| formula | symmetry | method | high-frequency dielectric constant ε_∞ |
|---|---|---|---|
| RaNb2O6 | C2221 | ML-hybrid DFT (HSE06) | 4.5 |